BAsSe10O15 [R-3c] / ML-r²SCAN + spin-orbit coupling / valence-band spin-splitting coefficient α 0.0000 eV Å
C14H14ClBrO5 [R-3] / ML-r²SCAN+rVV10 shifted to the HSE06 gap / n(0) 1.74